Formula  Space group  Case  Theory  Remark  Result
Ca4SnSe2Te3  P4/nmm, #129  -  ML-DFT-r2SCAN  -  bulk modulus 44.2 GPa
MgFeSb  F-43m  (110) surface  an ML model of the study of adsorption in HSE06+D4 (starting from r2SCAN's structures)  -  adsorption energy of H by HSE06+D4 -0.73 eV
monolayer titanium trisulfide on an iridium oxide (110) electrode  -  -  ML-r2SCAN+rVV10 with HSE06 band edges  this method failed a lab check  electron barrier 0.15 eV
FeRu/amorphous alumina stack, with 4.5 O/nm² at the interface  -  -  ML-DFT-r2SCAN  a learned potential made the glass; this method failed a lab check  effective work function 5.15 eV
PdPbBr4  C2/m, #12  -  ML-r2SCAN+U+rVV10  -  hole mass 1.62 m_e
InAs  F-43m  interstitial P  an ML model of the study of a defect (r2SCAN+rVV10, against HSE06's band edges)  further charges may be stable  defect's formation energy in mid-gap, under the growth that favours it 2.69 eV
amorphous Ge25Te42Se33  -  -  ML-DFT-r2SCAN  a learned potential made the glass  static dielectric constant 15.7
bilayer YPS4  -  -  ML-r2SCAN+rVV10  this method failed a lab check  work of separation 0.217 J/m²
FeGe4P4  P1, #1  -  ML-r2SCAN, quasi-harmonic to first order  -  mean linear thermal expansion at 300 K by r2SCAN 6.7 10⁻⁶/K
AgAsO3  Pbca, #61  -  ML-DFT-HSE06  -  predicted band gap 2.42 eV
MgCd2Te3  Cc  -  ML-r2SCAN and r2SCAN+rVV10  -  static dielectric constant 9.1
cubic aluminum phosphide (111)A/hexagonal tungsten diselenide (0001) heterojunction  -  -  ML-r2SCAN+rVV10 with HSE06 band edges  -  valence offset (film less substrate) 0.10 eV